ML-r2SCAN+rVV10 on a learned potential's paths gives In vacancy hopping in In8As7Sb (F-43m, no. 216) (ion charge: 3, path: the easiest) a migration barrier E_m of 1.66 eV.